Crystal & Space group & Case & Method & Heat of solution from its element [eV] \\
\hline
scandium & I4/mmm & dilute limit of La doping & ML-r2SCAN & 0.60 \\